Values estimated by a neural network for materials that may not exist (not simulated directly).

When the (151) surface plane of MgWMo2Se6 (Cmcm) is calculated with ML-r2SCAN, the OH adsorption energy (r2SCAN) is -0.8 eV.
When the (11-20) surface plane of LaYAg2Sn2 (P3m1) is calculated with ML-r2SCAN, the E_surf is 1.1 J/m^2.
We ran ML-r2SCAN+rVV10 with HSE06 band edges on a substitutional silicon impurity at the sulfur site in O9H5S3 (P21/c) (remark: further charges may be stable) and found that its (0/+) charge transition level above the VBM is 1.5 eV.
We ran ML-r2SCAN with HSE06 band edges on HfAl3 on top of Si(111) (remark: this method failed a lab check) and found that its Schottky barrier to the conduction band is 0.4 eV.